# Learned estimates of DFT results for known or invented materials

P42/mnm FeGa3(001) on R-3m RbSmSe2(0001)
functional: ML-r2SCAN+rVV10 with HSE06 band edges
remark: 4f levels left out
ΔE_v (FeGa₃ relative to RbSmSe₂): 0.53 eV

HfSiO₄(100) [I4₁/amd]/Rb₂PbCl₆(100) [Fm3̄m] heterointerface
functional: ML-r2SCAN+rVV10 with HSE06 band edges
ΔE_v (HfSiO₄ relative to Rb₂PbCl₆): -0.65 eV

PtS₂(0001) [P3̄m1]/LaOF(001) [P4/nmm] heterointerface, fit 2
functional: ML-r2SCAN+rVV10 with HSE06 band edges
ΔE_v (PtS₂ relative to LaOF): 1.03 eV

RbLaS₂(0001) [R3̄m]/CaTa₄O₁₁(101̄2) [P6₃22] heterointerface
functional: ML-r2SCAN+rVV10 with HSE06 band edges
ΔE_v (RbLaS₂ relative to CaTa₄O₁₁): 2.45 eV

ZrO₂(101) [P4₂/nmc]/UO₂F₂(0001) [R3̄m] heterointerface
functional: ML-r2SCAN+rVV10 with HSE06 band edges
ΔE_v (ZrO₂ relative to UO₂F₂): 1.52 eV

AlN(101̄0) [P6₃mc]/SrTiO₃(100) [Pm3̄m] heterointerface
functional: ML-r2SCAN+rVV10 with HSE06 band edges
ΔE_v (AlN relative to SrTiO₃): 0.89 eV

BaHI(001) [P4/nmm]/ZrGeO₄(001) [I4₁/a] heterointerface
functional: ML-r2SCAN+rVV10 with HSE06 band edges
ΔE_v (BaHI relative to ZrGeO₄): 2.69 eV

BiOCl(001) [P4/nmm]/SrCN₂(011̄2) [R3̄m] heterointerface
functional: ML-r2SCAN+rVV10 with HSE06 band edges
ΔE_v (BiOCl relative to SrCN₂): -2.83 eV

Te₃SeO₈(001) [P1̄]/PbTe(100) [Fm3̄m] heterointerface, fit 2
functional: ML-r2SCAN+rVV10 with HSE06 band edges
ΔE_v (Te₃SeO₈ relative to PbTe): -2.42 eV

La₄O₄Se₃(100) [Amm2]/Ba₂ZnN₂(001) [I4/mmm] heterointerface
functional: ML-r2SCAN+rVV10 with HSE06 band edges
ΔE_v (La₄O₄Se₃ relative to Ba₂ZnN₂): -1.21 eV

KAuO₂(011) [Pmmm]/Ge₄As₂Te₇(0001) [R3̄m] heterointerface
functional: ML-r2SCAN+rVV10 with HSE06 band edges
ΔE_v (KAuO₂ relative to Ge₄As₂Te₇): -1.81 eV

BaSrTi₂O₆(110) [I4mm] [perovskite (100)]/Cu₂ZnSnS₄(100) [I4̄] heterointerface
functional: ML-r2SCAN+rVV10 with HSE06 band edges
ΔE_v (BaSrTi₂O₆ relative to Cu₂ZnSnS₄): -0.62 eV

R-3m Sb2Te2Se(0001) on P42/mnm Bi2MgO6(101)
functional: ML-r2SCAN+rVV10 with HSE06 band edges
ΔE_v (Sb₂Te₂Se relative to Bi₂MgO₆): 1.62 eV

PbZrO₃(100) [Pbam]/MoTe₂(0001) [P6₃/mmc] heterointerface
functional: ML-r2SCAN+rVV10 with HSE06 band edges
ΔE_v (PbZrO₃ relative to MoTe₂): -0.33 eV

InGaAs₂(001) [P4̄m2] [zincblende (100)]/InPO₄(011) [Cmcm] heterointerface
functional: ML-r2SCAN+rVV10 with HSE06 band edges
ΔE_v (InGaAs₂ relative to InPO₄): 3.23 eV

RbCl(100) [Fm3̄m]/InP(111)A [F4̄3m] heterointerface, fit 3
functional: ML-r2SCAN+rVV10 with HSE06 band edges
ΔE_v (RbCl relative to InP): -3.34 eV

Fm-3m NaF(100) on F-43m CdS(100)
functional: ML-r2SCAN+rVV10 with HSE06 band edges
ΔE_v (NaF relative to CdS): -3.39 eV

MnF₂(101) [P4₂/mnm]/BaSnO₃(110) [Pm3̄m] heterointerface, fit 2
functional: ML-r2SCAN+rVV10 with HSE06 band edges
ΔE_v (MnF₂ relative to BaSnO₃): 0.54 eV

In₂Si₂O₇(010) [C2/m]/CuInSe₂(101) [I4̄2d] heterointerface
functional: ML-r2SCAN+rVV10 with HSE06 band edges
ΔE_v (In₂Si₂O₇ relative to CuInSe₂): -2.74 eV

As₂O₅(101) [P2₁2₁2₁]/YPtSb(110) [F4̄3m] heterointerface
functional: ML-r2SCAN+rVV10 with HSE06 band edges
ΔE_v (As₂O₅ relative to YPtSb): -3.62 eV

CdCl₂(0001) [R3̄m]/Li₂O(111) [Fm3̄m] heterointerface
functional: ML-r2SCAN+rVV10 with HSE06 band edges
ΔE_v (CdCl₂ relative to Li₂O): -3.55 eV

RbNdO₂(101̄4) [R3̄m]/BaTiO₃(100) [Amm2] heterointerface
functional: ML-r2SCAN+rVV10 with HSE06 band edges
remark: 4f levels left out
ΔE_v (RbNdO₂ relative to BaTiO₃): -0.18 eV

F-43m ZnS(100) on Pmc21 InGaN2(100) [wurtzite (11-20)]
functional: ML-r2SCAN+rVV10 with HSE06 band edges
ΔE_v (ZnS relative to InGaN₂): -0.85 eV

KCuO₂(110) [Cmcm]/Sb₂Se₃(101) [Pnma] heterointerface
functional: ML-r2SCAN+rVV10 with HSE06 band edges
ΔE_v (KCuO₂ relative to Sb₂Se₃): -0.60 eV